Neural-network predictions for materials that may not exist

Task: estimate the ML-r2SCAN+U result for Cu<sub>3</sub>SrBeO<sub>5</sub> (Cm, No. 8).
Answer: formation energy from the elements -1.67 eV/atom

Task: estimate the ML-r2SCAN result for CaRh2SiP (I4mm).
Answer: predicted bandgap energy 0.00 eV

Task: estimate the ML-r2SCAN result for a single silver impurity atom in α-Ta.
Answer: ΔH<sub>sol</sub> (elemental solute reference) 1.00 eV

Q: What does ML-r2SCAN give for the point defect Va<sub>Ag</sub>[0] in AgSn<sub>2</sub>Te<sub>3</sub> (Immm, No. 71) (Ag-rich chemical potentials)?
A: The energy of formation is 0.23 eV.

Task: estimate the ML-r2SCAN result for the (010) face of Ba<sub>3</sub>ScP<sub>3</sub> (P2<sub>1</sub>/c, No. 14).
Answer: E<sub>ads</sub>(H) from r2SCAN 0.03 eV

Q: What does ML-HSE06 + spin-orbit coupling give for In0.25Al0.0625Ga0.6875As/Al0.8125Ga0.1875As on GaAs(001) (remark: this method failed a lab check)?
A: The conduction band step from In<sub>0.25</sub>Al<sub>0.0625</sub>Ga<sub>0.6875</sub>As to Al<sub>0.8125</sub>Ga<sub>0.1875</sub>As is 0.38 eV.

Q: What does ML-r2SCAN give for Na<sub>9</sub>W<sub>3</sub>SbS<sub>16</sub> (P-4, No. 81)?
A: The static relative permittivity is 8.0.

Task: estimate the ML model of a learned potential result for amorphous As<sub>32</sub>Sb<sub>27</sub>Se<sub>41</sub>.
Answer: mass density (ρ) 4.96 g/cm3